Estimated by a model fitted to DFT

{"compound": "alpha-alumina", "space_group": "No. 167", "system": "pair made of a F atom occupying an O lattice site and a Sr atom occupying an Al lattice site", "method": "ML-HSE06", "remark": "shallow levels aren't counted", "E(+1/+2) - E_VBM [eV]": 0.44}
{"compound": "monoclinic HfO2", "space_group": "P21/c", "system": "C on Hf's site next to interstitial Mn", "method": "ML-HSE06", "remark": "shallow levels aren't counted", "E(-5/-4) - E_VBM [eV]": 5.53}